# Approximate values from a learned model (not calculations)

crystal	symmetry	case	method	remark	result
66GeO2-34MgO glass (mol%)	-	-	ML-hybrid DFT (HSE06)	a learned potential made the glass	predicted gap with tail states 4.52 eV
CuZr4S8	F-43m	(110) surface	ML-RPBE	-	adsorption energy of O by RPBE -0.05 eV